In3 Sc12 Zn1 (space group P4/mmm) was studied in ML-DFT (r2SCAN), where its elastic constant (C44) equals 50.1 GPa.
Al3 Re7 (space group P63mc) was studied in ML-DFT (r2SCAN), where its interband ε2 (0.5 eV) equals 68.